Properties predicted by machine learning for real and hypothetical materials (not simulated directly)

With an ML model of a dielectric-dependent hybrid + SOC, we obtain for the Sr0.5Ca0.5Hf0.25Sn0.75O3/KNbO3 heterojunction on a (001) SrTiO3 substrate (remark: this method failed a lab check) a VBO (Sr0.5Ca0.5Hf0.25Sn0.75O3 − KNbO3) of -0.58 eV.
Calculations on the NaSbO3/LaAlxGa1−xO3 (x = 0.25) heterojunction on a (001) LSAT substrate with an ML model of a dielectric-dependent hybrid + SOC (remark: this method failed a lab check) yield a VBO (NaSbO3 − LaAl0.25Ga0.75O3) of -0.86 eV.
With an ML model of a dielectric-dependent hybrid + SOC, we obtain for the LaAlxY1−xO3 (x = 0.5)/BaxSr1−xTiO3 (x = 0.5) heterojunction on a (001) PbHfO3 substrate (remark: this method failed a lab check) a VBO (LaAl0.5Y0.5O3 − Ba0.5Sr0.5TiO3) of -0.45 eV.
With an ML model of a dielectric-dependent hybrid + SOC, we obtain for the β-(InxGa1−x)2O3 (x = 0.25)/β-(AlxIn1−x)2O3 (x = 0.75) heterojunction on a (010) β-Al0.5In0.5GaO3 substrate (remark: this method failed a lab check) a VBO (β-In0.5Ga1.5O3 − β-Al1.5In0.5O3) of 0.25 eV.
Calculations on the SrGeO3/NaSbO3 heterojunction on a (001) SrTiO3 substrate with an ML model of a dielectric-dependent hybrid + SOC (remark: this method failed a lab check) yield a VBO (SrGeO3 − NaSbO3) of 0.94 eV.
Calculations on the PbZrO3/LaGaxSc1−xO3 (x = 0.75) heterojunction on a (001) SrZrSe3 substrate with an ML model of a dielectric-dependent hybrid + SOC (remark: this method failed a lab check) yield a VBO (PbZrO3 − LaGa0.75Sc0.25O3) of 0.86 eV.
With an ML model of a dielectric-dependent hybrid + SOC, we obtain for the β-Al1.5In0.25Ga0.25O3/β-(AlxGa1−x)2O3 (x = 0.625) heterojunction on a (−201) β-Al1.25In0.5Ga0.25O3 substrate (remark: this method failed a lab check) a VBO (β-Al1.5In0.25Ga0.25O3 − β-Al1.25Ga0.75O3) of 0.07 eV.
Calculations on KTa0.5Nb0.5O3/Ba0.5Pb0.5TiO3 on K0.5Na0.5TaO3(001) with an ML model of a dielectric-dependent hybrid + SOC (remark: this method failed a lab check) yield a VBO (KTa0.5Nb0.5O3 − Ba0.5Pb0.5TiO3) of -0.97 eV.
With an ML model of a dielectric-dependent hybrid + SOC, we obtain for the β-(AlxGa1−x)2O3 (x = 0.125)/β-Al0.75In0.5Ga0.75O3 heterojunction on a (−201) β-Al1.25In0.5Ga0.25O3 substrate (remark: this method failed a lab check) a VBO (β-Al0.25Ga1.75O3 − β-Al0.75In0.5Ga0.75O3) of -0.26 eV.
Calculations on the β-Al0.75In0.5Ga0.75O3/β-AlInxGa1−xO3 (x = 0.25) heterojunction on a (010) β-AlGaO3 substrate with an ML model of a dielectric-dependent hybrid + SOC (remark: this method failed a lab check) yield a VBO (β-Al0.75In0.5Ga0.75O3 − β-AlIn0.25Ga0.75O3) of 0.17 eV.
Calculations on the β-AlInxGa1−xO3 (x = 0.5)/β-AlGaO3 heterojunction on a (001) β-In0.25Ga1.75O3 substrate with an ML model of a dielectric-dependent hybrid + SOC (remark: this method failed a lab check) yield a VBO (β-AlIn0.5Ga0.5O3 − β-AlGaO3) of 0.07 eV.
With an ML model of a dielectric-dependent hybrid + SOC, we obtain for the PbSnO3/AgTaO3 heterojunction on a (001) Ca0.5Pb0.5HfO3 substrate (remark: this method failed a lab check) a VBO (PbSnO3 − AgTaO3) of -0.05 eV.
With an ML model of a dielectric-dependent hybrid + SOC, we obtain for the PbHfO3/SrHfO3 heterojunction on a (001) KTa0.75Sb0.25O3 substrate (remark: this method failed a lab check) a VBO (PbHfO3 − SrHfO3) of 1.17 eV.
Calculations on β-Al1.5In0.25Ga0.25O3/β-Al0.25In0.5Ga1.25O3 on β-Al0.25In0.5Ga1.25O3(−201) with an ML model of a dielectric-dependent hybrid + SOC (remark: this method failed a lab check) yield a VBO (β-Al1.5In0.25Ga0.25O3 − β-Al0.25In0.5Ga1.25O3) of -0.47 eV.
With an ML model of a dielectric-dependent hybrid + SOC, we obtain for the SrTixGe1−xO3 (x = 0.25)/LaScO3 heterojunction on a (001) K0.5Na0.5TaO3 substrate (remark: this method failed a lab check) a VBO (SrTi0.25Ge0.75O3 − LaScO3) of 0.08 eV.
Calculations on the La0.5Y0.5Al0.5Sc0.5O3/SrZrO3 heterojunction on a (001) SrZr0.75Sn0.25O3 substrate with an ML model of a dielectric-dependent hybrid + SOC (remark: this method failed a lab check) yield a VBO (La0.5Y0.5Al0.5Sc0.5O3 − SrZrO3) of 0.53 eV.